Mg2O12Si5 (P2/m) / ML-r2SCAN meta-GGA / electronic permittivity 2.31
CaFeOSe (P63mc) / ML-HSE06 hybrid DFT / electronic permittivity 5.20
Au2In4K3Se18Y9 (Pm) / ML-r2SCAN meta-GGA / electronic permittivity by r2SCAN 7.32
HfO5Sr2V (Cm) / ML-r2SCAN+U and HSE06 / electronic permittivity 4.17
HoK2O15Ta5 (Cmmm) / ML-HSE06 hybrid DFT / electronic permittivity 4.38
Sn4Te2Se9S3 (C2/m) / ML-r2SCAN and r2SCAN+rVV10 / electronic permittivity 11.5
BiCuMo2O8 (C2/m) / ML-r2SCAN meta-GGA / electronic permittivity by r2SCAN 7.04
NiO6Se2Sr (C2/c) / ML-r2SCAN and HSE06 / electronic permittivity 3.18
C14H10MnN6Fe (P-1) / ML-HSE06 hybrid DFT / electronic permittivity 3.05
AlCoCsO3 (P63) / ML-r2SCAN meta-GGA / electronic permittivity 3.30
As3CsN3O8RbS4 (P-1) / ML-r2SCAN and r2SCAN+rVV10 / electronic permittivity 2.93
BiSe6Si2 (C2) / ML-r2SCAN meta-GGA / electronic permittivity by r2SCAN 7.89
GeH7Mg2Ru2Sc (P-1) / ML-HSE06 hybrid DFT / electronic permittivity 8.7
STO (P63/mmc) / ML-HSE06 hybrid DFT / electronic permittivity 4.69
calcium chromite (P3m1) / ML-r2SCAN+U and HSE06 / electronic permittivity 4.18
BaCu3LaSb4Th (P21) / ML-r2SCAN meta-GGA / electronic permittivity by r2SCAN 19.8
Ba3Gd2Mn2O10Pt (C2/m) / ML-HSE06 hybrid DFT / electronic permittivity 4.64
CoFeO6Si2 (P21/c) / ML-HSE06, on the structure from r2SCAN+U / electronic permittivity 3.17
AlGaSe4Zn (I-4) / ML-r2SCAN and r2SCAN+rVV10 / electronic permittivity 6.20
C12H12BN8Tl (P-1) / ML-r2SCAN meta-GGA / electronic permittivity by r2SCAN 2.76
AlCdGaSe4 (I-4) / ML-HSE06 hybrid DFT / electronic permittivity 5.89
Cs3KS4 (Pmm2) / ML-HSE06 hybrid DFT / electronic permittivity 3.17
Ca2MgO5Pd (Immm) / ML-HSE06 hybrid DFT / electronic permittivity 4.99
IrS2SbTeZn2 (P213) / ML-r2SCAN meta-GGA / electronic permittivity by r2SCAN 11.5